Machine-learning estimates, not calculations

P4/mbm Nb3B2(100) on I4/mmm K2MgH4(001)
functional: surrogate r2SCAN+rVV10
remark: this method failed a lab check: work of separation
work of separation: 0.78 J/m²